Estimates, from a fitted model

Columns: ML-estimated static permittivity; ML-estimated highest zone-center phonon frequency [cm⁻¹]; ML-estimated band gap [eV]
BeSiP2, 10.2 613 2.02
ZnGeTeO6, 11.5 732 3.91
Te3As2O11, 12.0 880 4.00
I-43m Zn4Gd6O13, 14.4 634 4.38
Ba2Ho0.75Tm0.25NbCe0.018O6.036, 39.9 813 3.78
LaInSeO6, 12.8 761 4.30
I4/m Ba1.92Ca0.08TbTaEr0.018O6.04, 33.9 812 4.41
Al0.9Ga0.1N, 9.3 793 5.67
Mg2Ba2Ga2Si2O11, 9.8 1017 5.64
Tm0.98Ca0.02MnO3, 17.4 665 1.29
BaLi2Ta2O7, 41.0 868 3.82
CeMnNbS6, 21.8 398 0.95
SrNdBO4, 14.8 1254 5.64
KTaMoO6, 27.1 1040 3.34
Cs2Rb6Ce2BeCl16, 6.2 359 3.69
CdSe0.1O0.9, 18.5 420 2.05
Cr0.95Sc0.05O1.01, 15.9 551 1.85
GaAgBr2, 9.9 258 2.74
Al1.3Sb0.7Te0.3, 13.0 376 1.44
CaCr0.58W0.42O4, 9.0 969 3.00
KCaVS4, 10.5 497 1.87
Pnma CeTiNbO6, 42.7 859 2.28
NdCo0.9Rh0.1O2.985, 19.3 669 0.79
CdScClO2, 12.7 616 4.27